Rough figures, taken from calculations and perturbed at random

When the V_O-V_O complex in alpha-Al2O3 (R-3c) is calculated with approximate HSE06 (remark: v_O–v_O(-4) may not be converged; the host may rearrange around v_O–v_O(-4)), the binding energy associated with v_O(-2) + v_O(-2) → v_O–v_O(-4) is 0.94 eV. When substitutional Zr on the B sublattice diffusing with a B vacancy with charge -2 in BAs (F-43m) (zinc-blende) is calculated with approximate HSE06, the long-range migration barrier (in all three dimensions) is 3.34 eV. We ran approximate HSE06 on B at a site normally held by Al in the first coordination shell of O occupying one N site in wurtzite AlN (P63mc) and found that its thermodynamic +1/0 level above the valence band is 4.94 eV. We ran approximate HSE06 on F substituting for N as a nearest neighbour of the V_Ga defect in wurtzite GaN (P63mc) and found that its ε(+2/+1) − E_V is 0.42 eV. We ran approximate r2SCAN on the +4 state of the interstitial Hf atom in TiO2 (I41/amd) (anatase) and found that its energy barrier for diffusion (excluding formation) (in all three dimensions) is 1.63 eV. We ran approximate HSE06 on O at a site normally held by C and a single Si vacancy side by side in 4H-SiC (remark: v_Si can rearrange into a lower defect) and found that its binding energy associated with O_C(0) + v_Si(-1) → O_C–v_Si(-1) is 5.07 eV. We ran approximate HSE06 on magnesium on the silicon site next to interstitial sodium in alpha-quartz SiO2 (P3221) (remark: the host may rearrange around Mg_Si–Na_i(-3); Mg_Si–Na_i(-3) may not be converged; at or just beyond a band edge in HSE06) and found that its ε(-1/-3) above the valence band maximum is 8.12 eV. We ran approximate HSE06 on the Si_Hf-W_Hf complex in monoclinic HfO2 (P21/c) and found that its reaction energy gain for Si_Hf(+1) + W_Hf(+2) → Si_Hf–W_Hf(+3) is 0.39 eV. When a B_Si substitution next to an extra, interstitial hydrogen atom in sinoite (Si2N2O) is calculated with approximate HSE06 (remark: B_Si–H_i(-2) is lower with its parts further apart), the 0/-2 level relative to the VBM is 4.74 eV. We ran approximate HSE06 on O-site Cl with an adjacent O vacancy, q = +3 in BeO (wurtzite) (remark: The guest and the vacancy have formal charges of one sign, so they may repel, and be kept together only by the definition) and found that its kinetic barrier to long-range diffusion (within the (0 0 1) plane) is 2.59 eV. When the nearest-neighbour configuration of the La_Hf substitutional defect and the Mg_Hf substitutional defect in HfZrO4 (Pc) (an ordered alloy) is calculated with approximate HSE06 (remark: the host may rearrange around La_Hf–Mg_Hf(+2); the host may rearrange around La_Hf(+1); the host may rearrange around Mg_Hf(+1); a lower state of Mg_Hf(+1) may be missing), the binding energy (positive if they attract) (La_Hf(+1) + Mg_Hf(+1) → La_Hf–Mg_Hf(+2)) is 0.96 eV. We ran approximate HSE06 on a Hf atom occupying a Ge site next to Hf in place of one Ge atom in alpha-quartz GeO2 and found that its energy lowering upon pairing, Hf_Ge(0) + Hf_Ge(0) → Hf_Ge–Hf_Ge(0) is -0.39 eV. We ran approximate HSE06 on Hf on Si's site in β-Si3N4 (remark: some electrons of Hf_Si(-2) may be the host's own) and found that its transition level for -1/-2 relative to the VBM is 5.01 eV. We ran approximate HSE06 on Al in place of one B atom next to C on the B site in bulk hexagonal BN (remark: some electrons of Al_B–C_B(-2) may be the host's own; the host may rearrange around Al_B–C_B(-2); some electrons of Al_B(-2) may be the host's own) and found that its energy gain upon Al_B(-2) + C_B(0) → Al_B–C_B(-2) is 0.53 eV. We ran approximate HSE06 on the O_F-Y_Ca complex in α-CaF2 (remark: the host may rearrange around O_F–Y_Ca(-2)) and found that its transition level above valence band (0/-2) is 8.7 eV. When migration of interstitial B in SiGe (F-43m) (ordered zinc-blende, charge -1) is calculated with approximate r2SCAN, the migration barrier (in all three dimensions) is 0.65 eV.